Machine-learning estimates, not calculations

| Compound | Functional | Remark | Result |
|---|---|---|---|
| film of cubic Ca₃BiN (110) on cubic GaAs (110) | ML-predicted r2SCAN+rVV10 | - | work of separation (WoS) 0.81 J/m² |
| interface between Ba (110) and N-terminated TaN (112̄1) (ε-TaN type) | ML-predicted r2SCAN+rVV10 | this method has passed no lab check, and failed one on pairs that react | interfacial cleavage energy 2.26 J/m² |
| film of rhombohedral TlBiS₂ (101̄4) on cubic Mg₃NF₃ (100) | ML-predicted r2SCAN+rVV10 | - | work of separation (WoS) 0.91 J/m² |
| film of cubic Li₃Sb (100) on orthorhombic AlTaO₄ (010) | ML-predicted r2SCAN+rVV10 | - | work of separation (WoS) 1.64 J/m² |
| I4/mcm CuAl2(101) on R-3m Sr2NBr(10-11) | ML-predicted r2SCAN+rVV10 | this method failed a lab check: work of separation | work of separation (WoS) 0.56 J/m² |
| film of tetragonal Ta₂Se (001) on rhombohedral AlF₃ (101̄4) | ML-predicted r2SCAN+rVV10 | this method failed a lab check: work of separation | work of separation (WoS) 0.34 J/m² |
| film of hexagonal NbB₂ (0001) on hexagonal YB₂ (101̄1) | ML-predicted r2SCAN+rVV10 | - | work of separation (WoS) 3.65 J/m² |
| film of rock-salt ThP (100) on PbFCl-type BaHCl (001) | ML-predicted r2SCAN+rVV10 | this method failed a lab check: work of separation | work of separation (WoS) 0.36 J/m² |
| Pm-3m CsAu(110) on Fm-3m GeTe(111) | ML-predicted r2SCAN+rVV10 | - | work of separation (WoS) 0.67 J/m² |
| film of tetragonal Hf₂Ge (101) on tetragonal WSi₂ (001) | ML-predicted r2SCAN+rVV10 | - | work of separation (WoS) 3.66 J/m² |
| film of tetragonal KN₃ (001) on cubic KCl (100) | ML-predicted r2SCAN+rVV10 | - | work of separation (WoS) 0.29 J/m² |
| film of hexagonal Zr₃Al₃C₅ (0001) on cubic PmPo (100) | ML-predicted r2SCAN+rVV10 | - | work of separation (WoS) 1.4 J/m² |